These calculated values have been blurred a little, so none is exact

BN in F4̄3m, cubic, F hopping between interstitial positions, zinc-blende, singly positive by approximate DFT (r2SCAN) (remark: r2SCAN's barrier changed by +0.38 eV from the smaller supercell to the larger, so it may not be converged in the cell's size) => three-dimensional migration energy 1.6 eV
SnO₂ in P4₂/mnm, tetragonal, Mg hopping between interstitial positions, rutile, doubly positive by approximate DFT (r2SCAN) => Em along [0 0 1] 0.51 eV